# Properties predicted by machine learning for materials that may not exist (not calculations)

Calculations on Mn2GaVO6 (space group R3) with ML-HSE06, on the structure from r2SCAN yield an ε_inf of 5.94. With ML-r2SCAN, we obtain for Y16Ge2Te3P3Se8 (space group P2/m) a K0 of 76 GPa. With ML-r2SCAN, we obtain for trigonal Zn3Os5Te2 (space group P3m1, no. 156) a formation energy from the elements of 0.16 eV/atom. Calculations on orthorhombic CdV7F16 (space group Immm, no. 71) with ML-r2SCAN+U yield a formation energy from the elements of -2.91 eV/atom. Calculations on the (102) face of tetragonal HgGeN2 (space group I-42d, no. 122) (from the bulk band edges) with ML-r2SCAN yield an ionization energy of 5.87 eV. Calculations on the (001) face of orthorhombic mercury difluoride (space group Pnma, no. 62) (from the bulk band edges) with ML-HSE06 yield an ionization energy of 9.10 eV. With ML-r2SCAN, we obtain for trigonal Ba3ThGa2Sn2O11 (space group P3m1, no. 156) an estimated electronic band gap of 1.67 eV. With ML-HSEsol, we obtain for rhombohedral K6CdGe3TeP5 (space group R-3m, no. 166) an εs of 9.7. With ML-r2SCAN, we obtain for Ca2SiO4 (space group Fd-3m) a K0 of 148 GPa. With ML-r2SCAN, we obtain for PdPb2 on diamond(001) a γ_int of 4.68 J/m2. Calculations on magnesium(10-10) (P63/mmc) grown on calcium hydride chloride (001) (P4/nmm) with ML-r2SCAN+rVV10 (remark: this method failed a lab check) yield a work of interfacial separation of 0.20 J/m2. With ML-r2SCAN, we obtain for the LaOs2/SiGe(001) contact a γ_int of -0.87 J/m2. Calculations on the aluminum phosphide (110) (F-43m)/BTe(0001) (P63/mmc) heterojunction with ML-r2SCAN+rVV10 with HSE06 band edges yield a VBO (AlP − BTe) of -1.23 eV. Calculations on the (02-21) face of rhombohedral Sn8La15MoO32 (space group R-3m, no. 166) with ML-r2SCAN yield an ionization energy of 3.23 eV. Calculations on orthorhombic Li7NbO6 (space group Pba2, no. 32) with ML-r2SCAN yield a hole mass of 4.1 m_e. Calculations on cubic Co3PtN (space group Pm-3m, no. 221) with ML-HSE06 yield an estimated electronic band gap of 0.00 eV. Calculations on monoclinic Zn15Cd5Si4Te4Se12N8 (space group Pm, no. 6) with ML-r2SCAN yield a shear elastic modulus of 35.1 GPa. Calculations on tetragonal Na3HgBr5 (space group I4/mcm, no. 140) with ML-HSEsol yield an estimated electronic band gap of 2.96 eV. With ML-r2SCAN+rVV10, we obtain for single-layer antimonene supported on thallium(0001) an unrelaxed separation energy per unit area of 0.49 J/m2. Calculations on SrTiN2(001) (P4/nmm) covered by molybdenum ditelluride (001) (P21/m) with ML-r2SCAN+rVV10 with HSE06 band edges (remark: this method failed a lab check) yield an n-type Schottky barrier of 1.54 eV. With ML-r2SCAN, we obtain for monoclinic BeGa4B2Te14 (space group C2/c, no. 15) (temperature: 300) an isotopically pure average lattice thermal conductivity at 300 K (r2SCAN, BTE) of 1.51 W m⁻¹ K⁻¹. With ML-r2SCAN, we obtain for the (10-11) surface of Dy3CuSnS7 (space group P63) (from the bulk band edges) (remark: 4f levels left out) an ionization energy of 5.68 eV. With ML-r2SCAN+rVV10, we obtain for monoclinic K3SiS3 (space group C2/m, no. 12) a shear elastic modulus of 14.3 GPa. With ML-r2SCAN+rVV10, we obtain for KBa2SrBi4O12 (space group Im-3m) a shear elastic modulus of 78 GPa. Calculations on the (01-12) face of rhombohedral CoPd3 (space group R3, no. 146) with ML-r2SCAN yield a γ_surf of 1.62 J/m2. With ML-r2SCAN, we obtain for trigonal Ba3In3NbSi2O14 (space group P321, no. 150) (remark: without LO-TO splitting) an ω_max(Γ) of 968 cm-1. With ML-r2SCAN+U and HSE06, we obtain for monoclinic Mn3Al3CoCuO12 (space group P2/m, no. 10) an ε_inf of 5.13. With ML-r2SCAN+rVV10 with HSE06 band edges, we obtain for the gallium arsenide (110) (F-43m)/zinc fluoride (110) (P42/mnm) heterojunction, lattice match 2 a VBO (GaAs − ZnF2) of 4.63 eV. Calculations on the neutral sulfur vacancy in tetragonal Cd2SnS4 (space group I-4, no. 82) (S-rich conditions) with ML-r2SCAN+rVV10 yield a formation energy of 1.80 eV. With ML-r2SCAN+rVV10, we obtain for the (011) surface of Sc3Ni4Si4 (space group Immm) a γ_surf of 2.11 J/m2. Calculations on Mg on Cu's site in Cu2CdSiSe4 (space group Pmn21) with ML-r2SCAN with HSE06 band edges (remark: further charges may be stable) yield a trap level Et − Ev (+1/0) of 1.56 eV. Calculations on the (101) face of tetragonal CsKSnO3 (space group P-42m, no. 111) (from the bulk band edges) with ML-r2SCAN+U yield an ionization energy of 4.31 eV.